Surrogate-model predictions

1. orthorhombic V<sub>6</sub>Si<sub>5</sub> (010) grown on hexagonal BaAg<sub>5</sub> (11-21): ML-r2SCAN+rVV10 ideal work of separation (W<sub>sep</sub>) 2 J m-2
2. cubic PrH<sub>2</sub> (110) grown on orthorhombic YFeO<sub>3</sub> (001): ML-r2SCAN+rVV10 (remark: this method failed a lab check: work of separation) ideal work of separation (W<sub>sep</sub>) 2.25 J m-2
3. P21/c As2Se3(010) on Pbca PdSe2(001): ML-r2SCAN+rVV10 ideal work of separation (W<sub>sep</sub>) 0.33 J m-2
4. hexagonal TiSe (10-10) grown on TiSi<sub>2</sub> (111) [Fddd]: ML-r2SCAN+rVV10 ideal work of separation (W<sub>sep</sub>) 1.63 J m-2
5. I4/mcm Mo2B(001) on P6/mmm NbAu2(10-10): ML-r2SCAN+rVV10 ideal work of separation (W<sub>sep</sub>) 4.75 J m-2
6. orthorhombic BaPd (111) grown on cubic LiGa (111): ML-r2SCAN+rVV10 ideal work of separation (W<sub>sep</sub>) 1.1 J m-2
7. GdSb (100) grown on LiCoO2 (10-14): ML-r2SCAN+rVV10 (remark: this method failed a lab check: work of separation) ideal work of separation (W<sub>sep</sub>) 1.66 J m-2
8. rhombohedral RbSmO<sub>2</sub> (0001) grown on cubic GaSb (100): ML-r2SCAN+rVV10 ideal work of separation (W<sub>sep</sub>) 0.41 J m-2
9. Ga (010) in contact with anti-CdI2-type Ta<sub>2</sub>C (0001): ML-r2SCAN+rVV10 (remark: this method has passed no lab check, and failed one on pairs that react) separation work 3.87 J m-2
10. cubic NbRh<sub>3</sub> (100) grown on rhombohedral SrCN<sub>2</sub> (11-20): ML-r2SCAN+rVV10 (remark: this method failed a lab check: work of separation) ideal work of separation (W<sub>sep</sub>) 1.17 J m-2
11. R3c BiAlO3(11-20) on Ama2 Sr2SnS4(100): ML-r2SCAN+rVV10 ideal work of separation (W<sub>sep</sub>) 0.81 J m-2
12. I4/mcm BaTe2(112) on I-42m Ag2BaGeS4(001): ML-r2SCAN+rVV10 ideal work of separation (W<sub>sep</sub>) 0.57 J m-2
13. R-3m B13C2(01-12) on Pm-3m VIr3(100): ML-r2SCAN+rVV10 ideal work of separation (W<sub>sep</sub>) 5.92 J m-2
14. cubic MgAu (110) grown on cubic ScSb (100): ML-r2SCAN+rVV10 ideal work of separation (W<sub>sep</sub>) 1.18 J m-2
15. Pm-3n V3Si(100) on Fm-3m LuS(100): ML-r2SCAN+rVV10 ideal work of separation (W<sub>sep</sub>) 2.07 J m-2
16. trigonal PtTe<sub>2</sub> (0001) grown on hexagonal WB<sub>2</sub> (0001): ML-r2SCAN+rVV10 ideal work of separation (W<sub>sep</sub>) 2.13 J m-2